1. crystalline Ni3Pt electrode on zirconia, with 7 interfacial O atoms per nm²: ML-r2SCAN (remark: a learned potential made the glass; this method failed a lab check) EWF 5.83 eV
2. (001) Zr5Bi2RhF surface [P4/nmm, no. 129]: ML-r2SCAN vacuum work function 3.50 eV
3. amorphous Se45Sb32Si23: ML-r2SCAN with HSE06's shift (remark: a learned potential made the glass; this method failed a lab check) estimated Tauc band gap 1.03 eV
4. ErPt2/diamond(110) contact: ML-r2SCAN with HSE06 band edges (remark: this method failed a lab check; 4f levels left out) barrier height Φ_Bn 4.12 eV